Estimates, from a fitted model

For each compound: ML-estimated static dielectric constant ε(0); ML-estimated melting point T_m [K]; ML-estimated thermal conductivity [W m⁻¹ K⁻¹]; ML-estimated characteristic Debye temperature [K]
HoFe0.92Co0.08O3 = 27 2015 4.28 472
Y2NiO4 = 19 2236 3.62 443
Ca2Ni0.8Co0.2MoO6 = 19 1796 2.36 499
Cs3Mg2Cd4Br3Cl12 = 7.1 770 0.51 160
PbHf0.25Ti0.75O3 = 170 1406 1.59 297
BaBrCl (Pnma, No. 62) = 8 1112 0.97 195
EuSiPO6 = 10 1534 5.6 507
TiSnSO6 = 25 1065 2.61 372